# Machine-learning estimates for known or invented materials (not simulated directly)

| formula | space group | functional | lowest plasmon [eV] |
|---|---|---|---|
| Ga2Ir4Cu3 | C2/m, monoclinic | ML-DFT (r2SCAN) | 20.3 |
| Al2Au6Mn | C2/m, monoclinic | ML-DFT (r2SCAN) | 12.5 |
| CeZn13Cd2Ga3Ag | C2/m | ML-DFT (r2SCAN) | 12.0 |
| YRhCu2 | I4/mmm | ML-DFT (r2SCAN) | 12.1 |
| AuV2C | R3m, rhombohedral | ML-DFT (r2SCAN) | 11.9 |
| DyPtAl | Pnma | ML-DFT (r2SCAN) | 15.6 |
| Nb4YS8 | P63/mmc, hexagonal | ML-DFT (r2SCAN) | 14.5 |
| Ca2Hf2Mg9As2Pd3 | P-1, triclinic | ML-DFT (r2SCAN) | 12.7 |